A fitted model's guesses (not calculations)

Formula & Space group & System & Method & Median speed of heat-carrying phonons [km/s] \\
\hline
WCu$_{2}$Sr$_{4}$TeO$_{12}$ & P4/m & at 300 K & ML-r²SCAN & 2.59 \\